Estimates from a network trained on simulations for materials that may not exist (not first-principles results):

## Br₇Fr₃Mn₂ [I4/mmm]
ML-r²SCAN+U+rVV10 results
energy of formation: -1.7 eV/atom

## fluorite-structured ThO₂ (110) with a Ru (0001) overlayer
ML-r²SCAN+rVV10 results
remark: this method failed a lab check
work of separation: 1.2 J/m²

## CrLa₃N₂₂Pa₉Sr₃ [P2₁/m]
ML-DFT (r2SCAN) results
electronic permittivity: 9

## CoInMg₂ [Cmcm]
ML-DFT (r2SCAN) results
bulk modulus: 58 GPa

## Zr-terminated orthorhombic perovskite-structured SrZrO₃ (101) with a Pb (001) overlayer
ML-r²SCAN+rVV10 with HSE06 band edges results
electron barrier: 2.0 eV

## TiIrZn [P63/mmc]
ML-DFT (r2SCAN) results
energy of formation: -0.6 eV/atom

## Ba2AlVO6 [P21/c]
ML-DFT (r2SCAN) results
hole mass: 2.8 m_e

## NaCl-type cerium monocarbide(100) surface
ML-DFT-LDA results
surface energy: 1.0 J/m2

## AlBi₂GaO₆(010) surface [P2₁/c], from the bulk band edges
ML-DFT (r2SCAN) results
ionization energy: 6.0 eV

## ZrWSi [Pnma], (112) surface
ML-DFT (r2SCAN) results
surface energy: 2.5 J/m2

## MoRu₅Zr₆ [Cmmm]
ML-DFT (r2SCAN) results
energy of formation: -0.6 eV/atom

## As₄BeMg₂N₈Th₉ [Pm3̄m]
ML-r²SCAN+rVV10, quasi-harmonic to first order results
mean linear thermal expansion at 300 K by r2SCAN: 8 10⁻⁶/K